Calculated results with some random noise added

[approximate r2SCAN] GaP (F-43m), Al migration by the interstitial mechanism, zinc-blende, charge +3: migration barrier (in all three dimensions) = 1.58 eV
[approximate r2SCAN] Al2O3 (C2/m), K migration by the interstitial mechanism, θ-phase, charge +1: hopping barrier for long-range diffusion (along [0 1 0]) = 0.54 eV
[approximate r2SCAN] silicon, B_i [-1]: energy barrier for diffusion (excluding formation) (in all three dimensions) = 0.5 eV
[approximate HSE06] hafnon, HfSiO4, single La atom replacing Hf directly beside F occupying one O site: +1/0 ionization level above the VBM = 0.35 eV
[approximate r2SCAN] Ga2O3 (C2/m), interstitial F atoms with charge -1, β-phase: diffusion barrier (along [0 1 0]) = 0.43 eV
[approximate r2SCAN] SiC (F-43m), vacancy-mediated S_Si (V_Si partner) with charge 0, 3C, unpaired electrons: 2: diffusion barrier (in all three dimensions) = 4.87 eV
[approximate HSE06] o-HfO2 (Pca21), C substituting for O beside a C atom occupying an O site (remark: the host may rearrange around C_O–C_O(+6); C_O–C_O(+6) may not be converged; a level of C_O–C_O may be missing): pair binding energy at total charge +6 = 1.95 eV
[approximate HSE06] BeO, Cu on Be moving with a neighbouring V_Be [-2], wurtzite, unpaired electrons: 1: diffusion barrier (within the (0 0 1) plane) = 1.78 eV
[approximate HSE06] diamond, O on the C sublattice paired with the As_C substitutional defect at nearest-neighbour distance: (+2/+1) level measured from the valence band maximum = 0.38 eV
[approximate HSE06] alpha-quartz GeO2, single H interstitial adjacent to Si at a site normally held by Ge (remark: the host may rearrange around Si_Ge–H_i(-1)): transition level for +1/-1 relative to the VBM = 5 eV
[approximate HSE06] wurtzite GaN (P63mc), beryllium atom at an interstitial site beside an Al_Ga substitution: binding energy with the Fermi level at the conduction band's bottom = 0.07 eV
[approximate HSE06] InGaZnO4 (P2/m), Al substituting for Ga in the first coordination shell of a vacant In site, an ordered alloy (remark: Al_Ga–v_In can rearrange into a lower defect): binding energy (positive if they attract) (Fermi level at the conduction band's bottom) = 0 eV
[approximate HSE06] YOF (R-3m), interstitially diffusing C [-2], rhombohedral (remark: At the highest saddle the closed shell isn't the lowest electronic state): rate-limiting migration barrier (within the (0 0 1) plane) = 2.4 eV
[approximate HSE06] bulk 2H-WS2, nearest-neighbor pair of a V_S vacancy and substitutional N on the S sublattice: binding energy for all-neutral constituents = -0.01 eV
[approximate HSE06] monoclinic ZrO2, Ti on the Zr site beside substitutional Ge on the Zr sublattice: binding energy (positive if they attract) (Ge_Zr(-2) + Ti_Zr(-1) → Ge_Zr–Ti_Zr(-3)) = 0.21 eV
[approximate HSE06] CaF2 (Fm-3m), Mg on Ca moving with a neighbouring V_Ca [-2], fluorite-type: diffusion barrier (in all three dimensions) = 1.75 eV
[approximate r2SCAN] zinc-blende GaAs, interstitial B atoms [-1]: migration enthalpy (in all three dimensions) = 1.12 eV
[approximate HSE06] rutile SnO2, Zn occupying one Sn site with Sb occupying one Sn site as its nearest neighbour: thermodynamic +1/0 level above the valence band = -0.14 eV
[approximate HSE06] Ge-I, vacant germanium site next to a fluorine atom at an interstitial site: location of ε(-2/-3) above the valence band edge = 0.08 eV
[approximate r2SCAN] ZnSe (F-43m), titanium migration by the vacancy mechanism, zinc-blende, on Zn's site, paired with a vacancy of Zn, charge 0: migration barrier (in all three dimensions) = 1.15 eV
[approximate HSE06] rhombohedral LaAlO3, substitutional N on the O site as a nearest neighbour of the V_Al defect: binding energy with pair and constituents neutral = 4.17 eV
[approximate r2SCAN] WSe2 (P63/mmc), Ga migration by the interstitial mechanism, bulk 2H, charge +1 (remark: r2SCAN's barrier changed by -0.13 eV from the smaller supercell to the larger, so it may not be converged in the cell's size): migration barrier (within the (0 0 1) plane) = 1.05 eV
[approximate HSE06] Hf0.5Zr0.5O2 in hafnia's polar orthorhombic form, with Hf and Zr in alternate (001) planes, F on O's site next to a vacancy of O: (0/-3) level measured from the valence band maximum = 4.82 eV
[approximate HSE06] wurtzite AlN, silicon at an aluminum site paired with an Y_Al substitution: binding energy associated with Si_Al(+1) + Y_Al(0) + e⁻ → Si_Al–Y_Al(0) = 0.31 eV
[approximate HSE06] beta-Si3N4, C on Si's site next to C on Si's site (remark: C_Si–C_Si(-4) may not be converged): reaction energy gain for C_Si(-2) + C_Si(-2) → C_Si–C_Si(-4) = 1.7 eV
[approximate r2SCAN] BN (F-43m), interstitial Ar diffusion, zinc-blende, charge 0: diffusion barrier (in all three dimensions) = 1.3 eV
[approximate HSE06] bixbyite In2O3, Hf replacing an In atom beside F at an O site: binding energy in the neutral charge state = -0.46 eV
[approximate r2SCAN] Si2N2O, interstitial Mo in charge state +2, orthorhombic, unpaired electrons: 4: migration barrier (along [0 0 1]) = 0.46 eV
[approximate HSE06] alpha-quartz SiO2 (P3221), vacancy left by a missing O atom next to C on the Si sublattice (remark: C_Si–v_O(+2) may not be converged; C_Si–v_O(0) may not be converged; C_Si–v_O(0) has rearranged away from the named sites): distance of the +2/0 level below the conduction band = 4.04 eV
[approximate HSE06] zinc-blende CdTe, As in place of one Te atom next to a V_Cd vacancy (remark: As_Te–v_Cd(+2) can rearrange into a lower defect; the host may rearrange around As_Te–v_Cd(-1); As_Te–v_Cd can rearrange into a lower defect): depth of the +2/-1 level below the CBM = 0.94 eV
[approximate HSE06] hexagonal La2O3 (P-3m1), N at an O site paired with Y in place of one La atom (remark: the host may rearrange around N_O–Y_La(+5); N_O–Y_La(+5) may not be converged; the host may rearrange around N_O(+5); N_O(+5) may not be converged): complex binding energy, N_O(+5) + Y_La(0) → N_O–Y_La(+5) = 0.7 eV
[approximate r2SCAN] zinc-blende InP, interstitially diffusing Hf in the +4 charge state: diffusion barrier (in all three dimensions) = 2.84 eV